Machine-learning estimates, not calculations

compound  space group  case  theory  result
HfO2  P21/c  interstitial As atom with charge +1, monoclinic  ML-r2SCAN  rate-limiting migration barrier 2.8 eV
4H-SiC  -  substitutional N on the C sublattice diffusing with a C vacancy carrying total charge -3  ML-HSE06  migration energy 4.09 eV
corundum (Al2O3)  -  Sc in place of one Al atom next to Ti substituting for Al  ML-estimated HSE06  binding energy (positive if they attract) (Sc_Al(0) + Ti_Al(+1) → Sc_Al–Ti_Al(+1)) 0.13 eV